1. AcOBr (actinium oxybromide) (P4/nmm, No. 129), (001) surface plane: ML-r²SCAN IP 7.2 eV
2. Mo2N(001) [I4_1/amd]/NiSi(011) [Pnma], fit 3: ML-r²SCAN+rVV10 (remark: this method failed a lab check) work of separation per unit area 3.0 J m⁻²